Output of a DFT surrogate for real and hypothetical materials:

Calculations on a GaN channel with an a-Nb₀.₉Zr₀.₁O₂.₄₅ dielectric with ML-r2SCAN with hybrid band edges (remark: a learned potential made the glass; this method failed a lab check) yield a conduction band offset Ec(Nb₀.₉Zr₀.₁O₂.₄₅) − Ec(GaN) of 0.8 eV.